Compound & Functional & Remark & n-type Schottky barrier height [eV] \\
\hline
Pd2B contact to Ge(111) & ML-r²SCAN with HSE06 band edges & this method failed a lab check & 0.63 \\
NbPtSi contact to Si(111) & ML-r²SCAN with HSE06 band edges & this method failed a lab check & 0.58 \\
Zr3Si2 contact to CdSe(10-10) & ML-r²SCAN with HSE06 band edges & this method failed a lab check & -0.22 \\
FeB4 contact to Ge(111) & ML-r²SCAN with HSE06 band edges & this method failed a lab check & 0.64 \\
La5Si3 contact to CdTe(001) & ML-r²SCAN with HSE06 band edges & this method failed a lab check & -0.16 \\
IrTe2 contact to 6H-SiC(000-1) & ML-r²SCAN with HSE06 band edges & this method failed a lab check & 1.42 \\
NbNi3 contact to Si(100), with segregated Ag & ML-r²SCAN with HSE06 band edges & this method failed a lab check & 0.53 \\
Rh2P on β-Ga2O3(-201) & ML-r²SCAN with HSE06 band edges & this method failed a lab check & 0.79 \\
ZrC on O-terminated diamond(110) & ML-r²SCAN with HSE06 band edges & this method failed a lab check & 3.37 \\
Zr5Si3 contact to c-BN(110) & ML-r²SCAN with HSE06 band edges & this method failed a lab check & 2.92 \\
PdSn3 on GaSb(110) & ML-r²SCAN with HSE06 band edges & this method failed a lab check & 0.46 \\
Sc5Sn3 on 6H-SiC(000-1) & ML-r²SCAN with HSE06 band edges & this method failed a lab check & 0.80 \\
Nb3Ge contact to CdTe(001) & ML-r²SCAN with HSE06 band edges & this method failed a lab check & 0.53 \\
RuB2 contact to O-terminated diamond(100) & ML-r²SCAN with HSE06 band edges & this method failed a lab check & 3.09 \\
Hf3Rh5 contact to H-terminated diamond(110) & ML-r²SCAN with HSE06 band edges & this method failed a lab check & 4.74 \\
ScZn contact to Si(110) & ML-r²SCAN with HSE06 band edges & this method failed a lab check & 0.25 \\
Gd3Si5 on c-BN(110) & ML-r²SCAN with HSE06 band edges & this method failed a lab check; 4f levels left out & 2.57 \\
HfNi2Si2 contact to InGaAs2(110) & ML-r²SCAN with HSE06 band edges & this method failed a lab check & -0.11 \\
LaNi3 contact to Si(110), with segregated Te & ML-r²SCAN with HSE06 band edges & this method failed a lab check & 0.38 \\
Ag3In contact to c-BN(110) & ML-r²SCAN with HSE06 band edges & this method failed a lab check & 1.98 \\
ScPd3 contact to Si(100), with segregated Al & ML-r²SCAN with HSE06 band edges & this method failed a lab check & 0.52 \\
Ag3Sn on Si(111) & ML-r²SCAN with HSE06 band edges & this method failed a lab check & 0.68 \\
Hf5Sn3 contact to GaAs(110) & ML-r²SCAN with HSE06 band edges & this method failed a lab check & 0.52 \\
LaZn contact to Ge(100) & ML-r²SCAN with HSE06 band edges & this method failed a lab check & 0.27 \\